Machine-learning estimates, not calculations

| compound | space group | case | functional | result |
|---|---|---|---|---|
| HfO2 | Pca21 | complex of Y on the Hf site and an extra, interstitial O atom | ML-estimated HSE06 | binding energy of the complex formed via Y_Hf(-1) + O_i(+2) → Y_Hf–O_i(+1) 0.73 eV |
| 4H-SiC | - | cadmium substituting for carbon next to a gallium atom occupying a silicon site | surrogate HSE06 | energy gain upon Cd_C(+1) + Ga_Si(-1) → Cd_C–Ga_Si(0) 1.05 eV |